ML estimates for possibly hypothetical materials (not first-principles results)

[ML-r2SCAN+rVV10] Tl₈BaCaTe₆ (C2, No. 5): Debye-averaged speed of sound = 1.4 km/s